According to ML-DFT-r2SCAN, the Co–Ti exchange defect in Co1 S6 Ti3 (R-3) (charge: 0) has an energy required to interchange two atoms on nearby lattice sites of 1.09 eV.

At the ML-DFT-r2SCAN level, crystalline V3AlN4 on amorphous Al2O3 (remark: a learned potential made the glass; this method failed a lab check) shows an eWF of 3.61 eV.

According to ML-DFT-r2SCAN, Ba2 F2 Se3 Sn1 (Pnma) has a formation energy per atom of -2.42 eV/atom.

According to ML-r2SCAN+rVV10, monolayer WSi2N4 on graphite has a work of adhesion W_adh for rigid separation of 0.35 J m⁻².

At the ML model of a dielectric-dependent hybrid + SOC level, the junction between CaSnO3 and SrZr0.5Sn0.5O3, coherently strained to (001)-oriented La0.5Y0.5ScO3 (remark: this method failed a lab check) shows a conduction band step from CaSnO3 to SrZr0.5Sn0.5O3 of 2.14 eV.

According to ML-DFT-r2SCAN, ordered Mg2Ge0.5Si0.5 (P4/mmm) has an εs of 20.6.

According to ML-DFT-r2SCAN, Ca1 Mg1 Th1 Ti1 Zr3 (P4/mmm) has a modulus of rigidity of 31.2 GPa.

At the ML-HSE06 + SOC level, In0.8125Ga0.1875As0.8125Sb0.1875/In0.6875Al0.3125As on In0.3125Al0.6875As(001) (remark: this method failed a lab check) shows a conduction band step from In0.8125Ga0.1875As0.8125Sb0.1875 to In0.6875Al0.3125As of 0.35 eV.

According to ML-r2SCAN+U, with HSE06's ε∞, AgNO3 (P4332) has an εs of 6.9.

At the ML-r2SCAN+rVV10 with HSE06 band edges level, α-B6O (10-11) with a rock-salt NdN (100) overlayer (remark: 4f levels left out) shows a valence band step from B6O to NdN of 0.88 eV.

At the ML-DFT-r2SCAN level, the (1 0 0) Bi1 Mn1 V2 surface (Fm-3m) shows a work function Φ of 3.75 eV.

At the ML-HSE06 + SOC level, the junction between InAlAs (In fraction 0.5) and In0.75Ga0.25As0.875P0.125, coherently strained to (001)-oriented GaAs0.6875P0.3125 (remark: this method failed a lab check) shows a conduction band step from In0.5Al0.5As to In0.75Ga0.25As0.875P0.125 of -0.52 eV.

At the ML-DFT-HSE06 level, S3 Sn1 Ti1 (Pnma) shows an estimated band gap of 0.82 eV.

At the ML-r2SCAN+rVV10 with HSE06 band edges level, L12 ScRh3 (100)/antiperovskite K3OI (100) (remark: this method failed a lab check) shows a barrier height ΦBn of 0.03 eV.

According to ML-DFT-r2SCAN, Hf12 K6 N17 (P2/m) has a formation energy per atom of -1.59 eV/atom.

According to ML-DFT-r2SCAN, La1 Nb6 O12 Sc1 (C2/c) has a CBM effective mass of 3.1 mₑ.